Surrogate-model predictions

| Compound | Space group | Case | Method | E$_{b}$ (neutral pair from neutral constituents, energy cost of separating the pair) [eV] |
|---|---|---|---|---|
| monoclinic HfO$_{2}$ | P2$_{1}$/c | Cu–Mg defect pair ($\mathrm{Cu_{Hf}}$–$\mathrm{Mg_{Hf}}$) | surrogate hybrid DFT (HSE06) | 1.1 |